Estimates, from a fitted model

# ML-estimated bulk modulus K [GPa]; ML-estimated formation enthalpy per atom [eV/atom]; ML-estimated total thermal conductivity [W/(m K)]; ML-estimated melting point [K]; ML-estimated atomic volume [Å³]
Mg$_2$InTaO$_6$ | 169 -2.83 5.1 2200 11.20
Ge$_3$Co$_7$ | 189 -0.15 11 1300 11.63
Zn$_{0.96}$Cu$_{0.03}$Pb$_{0.0095}$Pd$_{0.0005}$CO$_3$ | 126 -1.67 3.4 1100 9.52
ZnCuSb | 74 -0.12 36 940 18.30
CuSi3GeO9 | 76 -2.54 4.3 1500 12.41
Ir$_{0.05}$Rh$_{0.95}$ | 273 0.02 140 2100 13.79
Cmcm MoBGe | 215 -0.31 21 1900 12.08
SrYbTi4N7 | 183 -1.65 4.9 2200 11.68
Bi$_2$Hf$_2$Se$_7$ | 37.8 -0.92 1.1 1300 26.5
BaSiCu | 52 -0.38 6.1 1200 25.4
Sm4Co3Ag16 | 92 -0.10 25 1200 18.84
Co$_4$Ru$_2$O$_9$ | 173 -1.26 5.2 1500 10.33
SiC2F8 | 7.0 -2.21 2.5 210 14.63
TbNdO$_3$ | 150 -3.80 2.0 2400 14.80
Fm-3m BiS | 51 -0.28 1.3 960 26.0
GdSe₀.₄Pd₂.₆B₀.₃₅ | 132 -0.88 10 1600 16.55
P4$_1$32 BMo$_3$Pd$_2$ | 277 -0.21 17 1800 13.35
Fddd V$_3$C$_2$ | 271 -0.58 26 2500 10.03
BaSr(CO$_3$)$_2$ | 54 -2.53 1.3 1300 13.92
BaMn$_2$In$_9$ | 48.4 -0.18 9 910 24.6
Sm$_2$BaAl$_2$O$_7$ | 157 -3.63 3.2 2000 12.22
LuPbClO$_2$ | 57 -2.52 2.0 1500 18.62
GaP$_{0.94}$As$_{0.06}$O$_4$ | 40.5 -2.43 3.7 1200 12.75
Ti$_{1.96}$Zr$_{0.04}$O$_3$ | 205 -3.18 4.2 2100 10.52